Estimated by a model fitted to DFT

formula, functional, remark, work of separation [J m⁻²]
tetragonal W2B(211) covered by tetragonal TaO2(110), surrogate r²SCAN+rVV10, -, 2.5
monoclinic NbAs2(20-1) covered by cubic CoGa(110), surrogate r²SCAN+rVV10, -, 2.3
tetragonal CuBSe2(101) covered by CsCl-type PrCd(100), surrogate r²SCAN+rVV10, this method failed a lab check: work of separation, 2.5
AgMg(110) bonded to YF3(001) (β-YF3 structure), surrogate r²SCAN+rVV10, this method failed a lab check: a work of adhesion's change between two substrates, 0.7
cubic LaPb3(100) covered by orthorhombic CoB(210), surrogate r²SCAN+rVV10, -, 2.3
Fm-3m CoSi2(110) on Fm-3m NaCl(100), surrogate r²SCAN+rVV10, this method failed a lab check: work of separation, 0.3
TiAl(101) bonded to MgCO3(10−14) (calcite structure), surrogate r²SCAN+rVV10, this method failed a lab check: a work of adhesion's change between two substrates, 0.7
cubic Pd3Sn(100) covered by orthorhombic Y3Ge5(001), surrogate r²SCAN+rVV10, -, 4
I4/mcm Mo5Si3(110) on P6222 NbGe2(10-10), surrogate r²SCAN+rVV10, -, 3.6
F-43m ZnS(100) on Pnma CaTiO3(010), surrogate r²SCAN+rVV10, -, 1.2
tetragonal NaMgAs(001) covered by tetragonal AgTaF6(001), surrogate r²SCAN+rVV10, -, 1.2
hexagonal ScTe(10-11) covered by orthorhombic CrB(010), surrogate r²SCAN+rVV10, -, 3.3